Machine-learning estimates, not calculations

At the ML-estimated HSE level, substitutional Nb paired with interstitial Fe (Nb_Si–Fe_i) in diamond cubic Si (remark: shallow levels aren't counted) shows an ε(2+/+) − Ev of 0.26 eV.

At the estimated HSE level, Ag on Hf's site next to Mn on Hf's site in monoclinic HfO2 [P21/c] (remark: shallow levels aren't counted) shows an ε(2+/+) − Ev of 0.33 eV.

At the ML-estimated HSE level, O on Si's site next to interstitial Co in 3C-SiC [F-43m] shows a pairing energy ((O_Si-Co_i)^2+ formed from O_Si^+ + Co_i^+, > 0 is attractive) of 0.83 eV.

At the ML-r²SCAN level, Mn hopping between interstitial positions in tetragonal O2Zr (q = +1) shows a migration barrier of 2.05 eV.

According to ML-predicted HSE, a Sc-on-Al substitution paired with interstitial Fe (Sc_Al–Fe_i) in wurtzite AlN [P6_3mc, hexagonal] has a pairing energy ((Sc_Al-Fe_i)^0 formed from Sc_Al^0 + Fe_i^0, > 0 is attractive) of 0.44 eV.

According to estimated HSE, a Ga-on-Zn substitution paired with a Mg-on-Zn substitution (Ga_Zn–Mg_Zn) in wurtzite OZn [P6_3mc, hexagonal] has a pairing energy (neutral pair from neutral constituents, > 0 is attractive) of -0.02 eV.

According to surrogate HSE, Ta migration by the interstitial mechanism in Ge [Fd-3m] (diamond-cubic, charge +1) has a migration barrier of 1.6 eV.

At the ML-predicted HSE level, a La-on-Al substitution paired with a Mo-on-Al substitution (La_Al–Mo_Al) in alpha-Al2O3 shows a pairing energy ((La_Al-Mo_Al)^+ formed from La_Al^0 + Mo_Al^+, > 0 is attractive) of 0.28 eV.

At the estimated HSE level, a Hf-on-Si substitution paired with a P-on-O substitution (Hf_Si–P_O) in quartz (O2Si) [P3_221, trigonal] shows a pairing energy ((Hf_Si-P_O)^0 formed from Hf_Si^0 + P_O^0, > 0 is attractive) of 0.28 eV.